Machine-learning estimates, not calculations

## InTe(100) on top of Zr₉S₂(001)
ML-estimated r²SCAN+rVV10 results
ideal work of separation (W_sep): 2.56 J/m²